Wherever a method is named below, the value is a machine-learned estimate of what it would give, not a calculation or measurement. Some random noise has been added.

For a single In atom replacing Si at the interface of YCu5 on Si(110) (remark: an idealized interface), we find the ML-predicted r2SCAN segregation energy (minimum dopant energy over interface sites minus its energy within the semiconductor) to be about -1.3 eV.
[ML-predicted r2SCAN] The dopant segregation energy (best interface site relative to the semiconductor interior, negative if the interface is preferred) for a single Al atom replacing Si sitting between the GdSi (FeB type) film and the SiGe(110) surface (remark: an idealized interface) is about -0.32 eV.
Checked the ML-predicted r2SCAN best-site segregation energy for the Ru interstitial at the interface of Er5Si3 on Si(111) (remark: an idealized interface) and got -2.4 eV.
With exchange and correlation described by ML-predicted r2SCAN, the energy of segregation (dopant at the optimal interface site minus dopant in the semiconductor) for an extra Na atom between lattice sites at the interface that SiGe(001) forms with amorphous HfO1.22N0.52 (remark: an idealized interface; a learned potential made the glass) is -2.9 eV.
The ML-predicted r2SCAN segregation energy per atom (most stable interface position minus a position inside the semiconductor) for an interface between Mo3Ge (A15) and Ge(111) containing H at an interstitial site (remark: an idealized interface) is about -1.09 eV.
With the ML-predicted r2SCAN functional, the segregation energy (final minus initial energy as the dopant leaves the semiconductor interior for the best interface site) for one Co atom in an interstitial position at the interface between Re and Si(001) (remark: an idealized interface) works out to about -2.58 eV.
The segregation energy per atom (most stable interface position minus a position inside the semiconductor) that ML-predicted r2SCAN assigns to a single N interstitial at the interface that SiGe(110) forms with W (bcc) (remark: an idealized interface) is -2.0 eV.
For reference, the ML-predicted r2SCAN segregation energy for Ru at an interstitial site located at the SiGe(110)/Li (bcc) boundary (remark: an idealized interface) is -1.19 eV.
Here the segregation energy for an extra Mn atom between lattice sites at the Si(111) face beneath a layer of ZrMo2 (relaxed from COD 1522745) (remark: an idealized interface) is given by ML-predicted r2SCAN as about -2.9 eV.
ML-predicted r2SCAN predicts the interface segregation energy (lowest-energy interface site minus semiconductor bulk site) for substitutional Al on the Ge site at the interface that Ge(110) forms with TaSi2 (remark: an idealized interface) to be -0.3 eV.
The ML-predicted r2SCAN segregation energy (energy change on moving the dopant from inside the semiconductor to its most stable interface site) for one Ti atom in an interstitial position located at the Ge(001)/PtGe2 boundary (remark: an idealized interface) is about -2.8 eV.
If you need the segregation energy per dopant atom for amorphous ScTaO4 on SiGe(001) with a single Ni interstitial at the interface (remark: an idealized interface; a learned potential made the glass), ML-predicted r2SCAN gives about 0.0 eV.
For the Tl/Si(001) interface with a single Sb atom replacing Si (remark: an idealized interface), the segregation energy per atom (most stable interface position minus a position inside the semiconductor) expected from ML-predicted r2SCAN is about -1.4 eV.
The segregation energy (energy change on moving the dopant from inside the semiconductor to its most stable interface site) for the In_Ge substitutional defect at the interface between Zr5Si3 (Mn5Si3 type) and Ge(110) (remark: an idealized interface), according to ML-predicted r2SCAN, is -0.88 eV.
Going by ML-predicted r2SCAN, the bulk-to-interface transfer energy (dopant energy at the best interface site minus that in the semiconductor) for interstitial Hf at the junction of Sn (white tin) and Ge(111) (remark: an idealized interface) should be -2.36 eV.
Within ML-predicted r2SCAN, the interface segregation energy for As substituting for Si at an interface site in the TiAl/SiGe(110) stack (remark: an idealized interface) comes to about -1.11 eV.
If you need the energy of segregation (dopant at the optimal interface site minus dopant in the semiconductor) for one Cl atom in an interstitial position where PdTe (relaxed from COD 1538227) meets Si(111) (remark: an idealized interface), ML-predicted r2SCAN gives about -2.7 eV.
ML-predicted r2SCAN puts the segregation energy per dopant atom for the Ag_i defect located at the Si(001)/Tl boundary (remark: an idealized interface) at about -2.1 eV.
